Estimated by a model fitted to DFT

GaN (gallium nitride), nearest-neighbor Li_i–La_Ga pair / ML-predicted HSE06 hybrid DFT / pair binding energy (energy released on pairing) for neutral pair from neutral constituents: 0.19 eV
HfZrO4 (Pc), Na on Zr's site next to Zn on Zr's site, an ordered alloy / ML-estimated HSE06 hybrid DFT (remark: shallow levels aren't counted) / ε(3−/5−) − Ev: 2.2 eV
Si (silicon), nearest-neighbor Mn_i–La_Si pair / estimated HSE06 hybrid DFT / pair binding energy (energy released on pairing) for neutral pair from neutral constituents: 1.4 eV
monoclinic hafnium oxide, nearest-neighbor Sc_Hf–N_O pair / ML-predicted HSE06 hybrid DFT / pair binding energy (energy released on pairing) for Fermi energy at the conduction band edge: -0.4 eV
cuprite (cuprous oxide), nearest-neighbor V_O–C_O pair / ML-predicted HSE06 hybrid DFT / pair binding energy (energy released on pairing) for neutral pair from neutral constituents: 0.28 eV
monoclinic ZrO2 (P21/c), Al on Zr's site next to interstitial Co / ML-estimated HSE06 hybrid DFT / pair binding energy (energy released on pairing) for (Al_Zr-Co_i)^{-} formed from Al_Zr^{-} + Co_i^{0}: 0.69 eV
cubic diamond (carbon), nearest-neighbor Na_i–O_C pair / ML-HSE06 hybrid DFT (remark: shallow levels aren't counted) / ε(0/−) − Ev: 3.38 eV
zinc-blende ZnS (F-43m), Al on Zn's site next to Fe on Zn's site / estimated HSE06 hybrid DFT / pair binding energy (energy released on pairing) for (Al_Zn-Fe_Zn)^{+} formed from Al_Zn^{+} + Fe_Zn^{0}: 0.13 eV
low quartz (silica), nearest-neighbor Sc_Si–N_O pair / ML-predicted HSE06 hybrid DFT (remark: shallow levels aren't counted) / Ec − ε(+/0): 6.05 eV
tetragonal germanium dioxide, nearest-neighbor Fe_i–Ga_Ge pair / surrogate HSE06 hybrid DFT / pair binding energy (energy released on pairing) for (Ga_Ge-Fe_i)^{0} formed from Ga_Ge^{-} + Fe_i^{+}: 0.61 eV
4H-silicon carbide, nearest-neighbor N_i–Ti_C pair / ML-HSE06 hybrid DFT (remark: shallow levels aren't counted) / ε(0/−) − Ev: 2.05 eV
hexagonal lanthanum oxide (P-3m1), nearest-neighbor Sc_La–Cu_La pair / ML-predicted HSE06 hybrid DFT / pair binding energy (energy released on pairing) for (Cu_La-Sc_La)^{0} formed from Cu_La^{0} + Sc_La^{0}: 0.44 eV
2H-molybdenum disulfide, nearest-neighbor Zr_Mo–Ti_Mo pair / ML-HSE06 hybrid DFT / pair binding energy (energy released on pairing) for neutral pair from neutral constituents: 0.3 eV
GaAs (gallium arsenide), nearest-neighbor Sn_Ga–Se_As pair / estimated HSE06 hybrid DFT (remark: shallow levels aren't counted) / ε(2+/0) − Ev: 1.03 eV
rhombohedral perovskite lanthanum aluminate, nearest-neighbor Si_Al–Lu_Al pair / estimated HSE06 hybrid DFT (remark: shallow levels aren't counted) / ε(2+/+) − Ev: 0.21 eV
c-indium oxide, nearest-neighbor Ge_In–Ca_In pair / surrogate HSE06 hybrid DFT (remark: shallow levels aren't counted) / ε(+/0) − Ev: 0.47 eV
CuAu-I ordered In0.5Ga0.5As (P-4m2), nearest-neighbor Sr_Ga–Sr_Ga pair, an ordered alloy / ML-HSE06 hybrid DFT / pair binding energy (energy released on pairing) for (Sr_Ga-Sr_Ga)^{2-} formed from Sr_Ga^{-} + Sr_Ga^{-}: -0.31 eV
2H-WSe2 (P63/mmc), Re on W's site next to Ta on W's site / ML-estimated HSE06 hybrid DFT / pair binding energy (energy released on pairing) for (Re_W-Ta_W)^{0} formed from Re_W^{+} + Ta_W^{-}: 0.37 eV
tetragonal tin monoxide, nearest-neighbor Cr_i–Al_Sn pair / ML-estimated HSE06 hybrid DFT / pair binding energy (energy released on pairing) for neutral pair from neutral constituents: 1.27 eV
bixbyite scandium oxide, nearest-neighbor Cu_i–F_O pair / ML-HSE06 hybrid DFT (remark: shallow levels aren't counted) / Ec − ε(0/2−): 0.39 eV
InGaZnO4 (P2/m), Ba on Zn's site next to Na on Zn's site, an ordered alloy / ML-estimated HSE06 hybrid DFT (remark: shallow levels aren't counted) / ε(0/−) − Ev: 0.88 eV
zinc-blende SiGe (F-43m), interstitial F next to interstitial Fe, an ordered alloy / estimated HSE06 hybrid DFT / pair binding energy (energy released on pairing) for (F_i-Fe_i)^{-} formed from F_i^{-} + Fe_i^{0}: 0.29 eV
theta-alumina (C2/m), nearest-neighbor N_i–C_O pair / estimated HSE06 hybrid DFT / pair binding energy (energy released on pairing) for (C_O-N_i)^{+} formed from C_O^{0} + N_i^{+}: 3.64 eV
Ir (iridium), As–vacancy pair moving on the Ir sublattice / estimated r2SCAN meta-GGA / migration barrier: 1.99 eV
MgO (magnesium oxide), nearest-neighbor Ti_Mg–Lu_Mg pair / surrogate HSE06 hybrid DFT (remark: shallow levels aren't counted) / ε(2+/+) − Ev: 4.36 eV
anatase titanium dioxide (I41/amd), nearest-neighbor Sn_Ti–Cu_Ti pair / estimated HSE06 hybrid DFT (remark: shallow levels aren't counted) / ε(−/2−) − Ev: 1.83 eV
rutile tin dioxide (P42/mnm), nearest-neighbor Se_O–Cd_Sn pair / surrogate HSE06 hybrid DFT / pair binding energy (energy released on pairing) for neutral pair from neutral constituents: 2.5 eV
orthorhombic yttrium fluoride, Ge hopping between interstitial positions, net charge +4 / ML-predicted HSE06 hybrid DFT / migration barrier: 2.09 eV
Ge (germanium), nearest-neighbor In_Ge–H_Ge pair / surrogate HSE06 hybrid DFT / pair binding energy (energy released on pairing) for (H_Ge-In_Ge)^{3-} formed from H_Ge^{3-} + In_Ge^{-} + h⁺: 0.06 eV
sinoite (disilicon dinitride oxide), nearest-neighbor Sb_Si–P_Si pair / ML-HSE06 hybrid DFT (remark: shallow levels aren't counted) / ε(2+/0) − Ev: 3.03 eV
ceria (CeO2) (Fm-3m), vacancy of O next to interstitial K / ML-predicted HSE06 hybrid DFT (remark: shallow levels aren't counted) / ε(3+/2+) − Ev: 2.7 eV
HfSiO4 (I41/amd), Mg on Hf's site next to interstitial Cu / ML-HSE06 hybrid DFT (remark: shallow levels aren't counted) / ε(−/3−) − Ev: 6.71 eV